SrBeI₄ in I4₁/amd by ML-r2SCAN+rVV10 → valence band DOS mass 2.48 mₑ